ML estimates for known or invented materials

According to ML-DFT (r2SCAN), Zr2SrSi (P4_2/n, no. 86) has a shear modulus of 31 GPa.

According to ML-DFT (r2SCAN), K12(WN2)5 (C2/m) has a shear modulus of 11 GPa.